# Neural-network predictions (not calculations)

Calculations on Sc5Hf3N8 (R-3m) with ML-r2SCAN yield an average linear thermal expansion coefficient at 300 K of 6.7 ppm/°C.
Calculations on AlSi (P213) with ML-r2SCAN, quasi-harmonic to first order yield a mean linear thermal expansion coefficient at 300 K from r2SCAN of 10.3 ppm/°C.
With ML-r2SCAN, quasi-harmonic to first order, we obtain for Gd3LuTa4O16 (C2/c) a mean linear thermal expansion coefficient at 300 K from r2SCAN of 7.8 ppm/°C.
With ML-r2SCAN+rVV10, quasi-harmonic to first order, we obtain for Li2BeMo2Si3N8 (P63/mmc) a mean linear thermal expansion coefficient at 300 K from r2SCAN of 6.0 ppm/°C.
With ML-r2SCAN, we obtain for Hf2C (P-3m1) an average linear thermal expansion coefficient at 300 K of 5.6 ppm/°C.
With ML-r2SCAN, quasi-harmonic to first order, we obtain for Rb2LiYbF6 (Fm-3m) a mean linear thermal expansion coefficient at 300 K from r2SCAN of 26.6 ppm/°C.
Calculations on YGa2S3F3 (Amm2) with ML-r2SCAN yield an average linear thermal expansion coefficient at 300 K of 11.2 ppm/°C.
With ML-r2SCAN, quasi-harmonic to first order, we obtain for ZrMnAl2 (Cmcm) a mean linear thermal expansion coefficient at 300 K from r2SCAN of 10.5 ppm/°C.
With ML-r2SCAN, we obtain for Ag3NiSi8 (Pm-3m) an average linear thermal expansion coefficient at 300 K of 12.3 ppm/°C.
With ML-r2SCAN, we obtain for Ba2Co13Si5Ge2 (I4/mmm) an average linear thermal expansion coefficient at 300 K of 12.1 ppm/°C.
With ML-r2SCAN, quasi-harmonic to first order, we obtain for RaNiO2 (R-3m) a mean linear thermal expansion coefficient at 300 K from r2SCAN of 11.8 ppm/°C.
Calculations on Lu3TlC (Pm-3m) with ML-r2SCAN, quasi-harmonic to first order yield a mean linear thermal expansion coefficient at 300 K from r2SCAN of 8.3 ppm/°C.
Calculations on Y3RuO6 (R-3) with ML-r2SCAN, quasi-harmonic to first order yield a mean linear thermal expansion coefficient at 300 K from r2SCAN of 7.5 ppm/°C.
Calculations on Y5IrSn3 (R-3m) with ML-r2SCAN yield an average linear thermal expansion coefficient at 300 K of 11.5 ppm/°C.
Calculations on GaGe2Sb (R3m) with ML-r2SCAN, quasi-harmonic to first order yield a mean linear thermal expansion coefficient at 300 K from r2SCAN of 6.6 ppm/°C.
Calculations on TaV5C6 (C2/m) with ML-r2SCAN yield an average linear thermal expansion coefficient at 300 K of 7.2 ppm/°C.